These calculated values have been blurred a little, so none is exact.

Note that the approximate HSE06 E_b (isolated defects minus complex) for F_O′ + v_Be′′ ⇌ (F_O-v_Be)′′′ for v_Be–F_O in wurtzite BeO (P63mc, no. 186) is about -0.62 eV.
For a system consisting of N on O's site next to a vacancy of Sc in cubic Sc2O3 (Ia-3), the approximate HSE06 metastable (2−/3−) level's depth below the conduction band minimum is 3.5 eV.
The short answer is that the approximate r2SCAN ΔE_seg (In0.25Ga0.75As bulk → interface) for Bi in place of As at the interface of In0.25Ga0.75As on GaAs(001) (1.56×10¹⁴ per cm²) is 0.0 eV.
For reference, the approximate r2SCAN partitioning energy (bulk Ge minus bulk Si0.25Ge0.75) for substitutional P on Ge or Si sites at the Ge/Si0.25Ge0.75(001) interface (1.59×10¹⁴/cm²) (remark: the alloy is an ordered stand-in) is about 0.11 eV.
At the approximate dielectric-dependent hybrid+SOC level, the band offset VBM(first layer) − VBM(second layer) for β-Al0.25Ga1.75O3/β-Al0.75In0.25GaO3 on β-Al0.75In0.25GaO3(−201) (remark: this method failed a lab check: barrier for holes) is -0.11 eV.
Estimated segregation energy per defect for a Σ17(530) grain boundary in Cu with S in hole 1 (approximate r2SCAN): about -1.02 eV.
Evaluating the metastable (1+/0) level relative to the valence band maximum for O_i–N_i in 4H-SiC (P63mc, no. 186) (remark: N_i–O_i can rearrange into a lower defect; the host may rearrange around N_i–O_i(+1)) with approximate r2SCAN gives 1.31 eV.
For the interface of AlGaSb (87.5% Al) with InAs, coherently strained to (001)-oriented Al0.875Ga0.125Sb, approximate HSE06+SOC gives the band offset VBM(first layer) − VBM(second layer) as about 0.2 eV.
If approximate r2SCAN (VASP, on a learned potential's structure, cutoff ev: 450, mesh ang: 32, semicore: True) is used for a Σ19(116) grain boundary in Mo with O in hole 3 and S for its roomy atom and O for its tight atom, the resulting segregation energy per defect is -2.23 eV.
For C on O's site next to Si on Hf's site in monoclinic HfO2 (P21/c), the approximate PBE0 metastable (2+/1+) level relative to the valence band maximum is 3.33 eV.
Evaluating the metastable (1−/2−) level relative to the valence band maximum for Si on Hf's site next to a vacancy of Zr in HfZrO4 (Pc, an ordered alloy) (remark: the host may rearrange around Si_Hf–v_Zr(-1); Si_Hf–v_Zr can rearrange into a lower defect) with approximate HSE06 gives about 2.16 eV.
The approximate r2SCAN+rVV10 with HSE06 band edges functional places the band offset VBM(film) − VBM(substrate) for BaF2(110) [Fm-3m]/Cu2O(110) [Pn-3m] at -5.0 eV.
For Se_As at the Al0.5Ga0.5As/GaAs(001) interface (0.78×10¹⁴/cm²), the ΔE_seg (Al0.5Ga0.5As bulk → interface) at the approximate r2SCAN level of theory is 0.09 eV.
Note that the approximate HSE06 interface segregation energy E_seg with respect to bulk Ge for Tl_Ge at the GaAs/Ge(110) heterointerface (1.46×10¹⁴/cm²) is about -0.18 eV.
